{"formula": "As2 Ca3 Hg2 O1 Te1", "sg": "Cmc21", "xc": "ML-r²SCAN+rVV10", "conduction-band effective mass [mₑ]": 0.136}
{"formula": "Ag1 Al1 Se4 Zn2", "sg": "I-42m", "case": "vacancy on the Ag sublattice (V(Ag))", "xc": "ML-r²SCAN with HSE06 band edges", "remark": "further charges may be stable", "acceptor ionization energy (0/−) [eV]": 0.16}
{"formula": "In2 Pb1 Te4(001) slab", "sg": "Cccm", "case": "from the bulk band edges", "xc": "ML-DFT-HSE06", "IP [eV]": 5.14}
{"formula": "Ag1 Cu2 P1 Se4", "sg": "I-42m", "case": "Mg on the Cu site (Mg(Cu))", "xc": "ML-r²SCAN with HSE06 band edges", "remark": "further charges may be stable", "donor level (+/0) above Ev [eV]": 1.26}
{"formula": "Nb", "sg": "Im-3m", "case": "dilute Mn solute", "xc": "ML-DFT-r2SCAN", "dissolution energy from the elemental solute [eV]": 0.19}
{"formula": "AgHgTeI", "sg": "Pmma", "case": "(001) surface", "xc": "ML-r²SCAN+rVV10", "IP [eV]": 5.77}
{"formula": "CsMgPt2", "sg": "P4/mmm", "xc": "ML-DFT-r2SCAN", "E_form [eV atom⁻¹]": -0.32}
{"formula": "Al(110) contact to 1L-HfS2", "xc": "ML-r²SCAN+rVV10", "energy per unit area to separate the interface into unrelaxed slabs [J m-2]": 0.73}
{"formula": "Be6 Ge2 Ir3 V3 W2(112) slab", "sg": "P4/mmm", "xc": "ML-DFT-PBEsol", "WF [eV]": 4.68}
{"formula": "Co1 O8 V3(100) slab", "sg": "Iba2", "xc": "ML-r²SCAN+U+rVV10", "IP [eV]": 6.46}
{"formula": "BaCu3O4", "sg": "P2/c", "xc": "ML-r²SCAN+U", "mh* [mₑ]": 1.92}
{"formula": "As4 Cu1 Ge2 In1", "sg": "I-4", "case": "neutral vacancy on the Cu sublattice (V(Cu)), Cu-rich", "xc": "ML-r²SCAN+rVV10", "E_f [eV]": 0.54}
{"formula": "CuGaSe2(110) [I-42d] covered by Te(10-10) [P3121]", "xc": "ML-r²SCAN+rVV10", "remark": "this method failed a lab check", "interface separation energy [J m-2]": 0.30}
{"formula": "Li9La3Th6InN15", "sg": "P-1", "case": "(1-12) surface, from the bulk band edges", "xc": "ML-DFT-HSE06", "IP [eV]": 3.54}
{"formula": "amorphous Sn29B26Se27Te18", "xc": "ML-r²SCAN with HSE06's shift", "remark": "a learned potential made the glass; this method failed a lab check", "predicted band gap energy by the Tauc method [eV]": 0.98}
{"formula": "Ag2 Cd1 Ge1 Se4(100) slab", "sg": "I-4", "case": "from the bulk band edges", "xc": "ML-DFT-HSE06", "IP [eV]": 6.22}
{"formula": "R-3m NaYS2(0001) on R-3m SnSb2Te4(0001), fit 2", "xc": "ML-r²SCAN+rVV10 with HSE06 band edges", "valence band step from the substrate to the film [eV]": -0.12}
{"formula": "As1 Br1 Ge1 V3 Zr24", "sg": "P4mm", "xc": "ML-DFT-r2SCAN", "predicted VBM–CBM gap [eV]": 0.00}
{"formula": "amorphous (La2O3)0.457(GeO2)0.425(Ta2O5)0.118", "xc": "ML-r²SCAN+rVV10", "remark": "a learned potential made the glass", "density (d) [g/cm3]": 6.18}
{"formula": "I41/amd YSi2(001) on P4/nmm LaSF(101), fit 3", "xc": "ML-r²SCAN+rVV10", "remark": "this method failed a lab check", "interface separation energy [J m-2]": 0.90}
{"formula": "BaSi contact on InAs(001)", "xc": "ML-DFT-r2SCAN", "areal energy density of the interface [J m-2]": -0.82}
{"formula": "CrMnAl24", "sg": "C2/m", "xc": "ML-DFT-r2SCAN", "bulk modulus B [GPa]": 92}
{"formula": "Pd(100) contact to 1L-Bi2Te3", "xc": "ML-r²SCAN+rVV10 with HSE06 band edges", "remark": "this method failed a lab check", "electron Schottky barrier [eV]": -0.38}
{"formula": "As3 C3 Hf4 V2", "sg": "C2/c", "xc": "ML-DFT-r2SCAN", "E_form [eV atom⁻¹]": -0.93}